ML estimates for real and hypothetical materials.

ML-r2SCAN predicts that SrRhCuSb2 (space group No. 129) has a ħω_p of 4.31 eV. ML-r2SCAN gives Ba2In2NiSbO7 (space group No. 187) a ħω_p of 2.10 eV. ML-r2SCAN predicts that MnAu3In (space group No. 11) has a ħω_p of 5.23 eV. ML-r2SCAN gives Co3RuGa4 (space group No. 47) a ħω_p of 3.89 eV. ML-r2SCAN gives PdAg6Zn5 (space group No. 65) a ħω_p of 7.69 eV. ML-r2SCAN predicts that IrPt3B2 (space group No. 12) has a ħω_p of 5.35 eV. ML-r2SCAN gives Sr2LaRhO6 (space group No. 225) a ħω_p of 1.57 eV. ML-r2SCAN gives Ti2Be3Ge (space group No. 194) a ħω_p of 3.36 eV. ML-r2SCAN gives Ag6GaSn2 (space group No. 12) a ħω_p of 6.11 eV. ML-r2SCAN+rVV10 predicts that BaCaPtB (space group R3m) has a ħω_p of 3.32 eV. ML-r2SCAN gives KPd2P4 (space group I4/mmm) a ħω_p of 3.44 eV. ML-r2SCAN gives Zr2CoZn3 (space group No. 166) a ħω_p of 3.30 eV. ML-r2SCAN gives copper(II) telluride (space group No. 15) a ħω_p of 4.29 eV. ML-r2SCAN predicts that La2Hf3PdAs4 (space group P-4m2) has a ħω_p of 2.93 eV. ML-r2SCAN gives ordered LaGa0.8Al0.2 (space group No. 123) a ħω_p of 3.30 eV. ML-r2SCAN predicts that Mg5V2Sn2B4Ru3 (space group Pm) has a ħω_p of 2.82 eV. ML-r2SCAN predicts that ZrNi4Nb (space group No. 216) has a ħω_p of 3.05 eV. ML-r2SCAN predicts that VCrAlP (space group No. 160) has a ħω_p of 2.13 eV. ML-r2SCAN predicts that Rh5ZnIn4 (space group No. 123) has a ħω_p of 4.26 eV. ML-r2SCAN predicts that Ti2Zn3Ga3 (space group Pmmm) has a ħω_p of 4.83 eV. ML-r2SCAN predicts that Pd15AuSb4 (space group No. 123) has a ħω_p of 2.62 eV. ML-r2SCAN predicts that TaW7Si16 (space group No. 139) has a ħω_p of 3.08 eV. ML-r2SCAN predicts that GdCuGa3 (space group No. 107) has a ħω_p of 4.52 eV. ML-r2SCAN gives ScMg4Ga5 (space group P4/mmm) a ħω_p of 7.02 eV. ML-r2SCAN+rVV10 predicts that Sc3BeB5 (space group No. 155) has a ħω_p of 4.53 eV. ML-r2SCAN predicts that Fe5Ti4Ag (space group No. 123) has a ħω_p of 3.63 eV. ML-r2SCAN gives Cu2Rh7Ga2 (space group No. 12) a ħω_p of 3.22 eV. ML-r2SCAN gives TiZrCP (space group No. 164) a ħω_p of 3.48 eV. ML-r2SCAN predicts that CdMo2Pt9 (space group No. 123) has a ħω_p of 3.23 eV. ML-r2SCAN predicts that Ti4Zn5Hg5Te2 (space group Pbam) has a ħω_p of 2.47 eV. an ML model of the bands' velocities (r2SCAN, with PBEsol's spin-orbit correction) predicts that Sc10Y3Te3 (space group No. 189) has a r2SCAN plasma frequency of 1.62 eV. ML-r2SCAN predicts that TiIrSi (space group No. 62) has a ħω_p of 2.62 eV.